Predictions of a model fitted to DFT for real and hypothetical materials:

ML-HSE06 run on La2O5Ti (space group Pnma) finished: static k value = 24.7
ML-r2SCANh run on M'-erbium tantalate finished: static k value = 15.7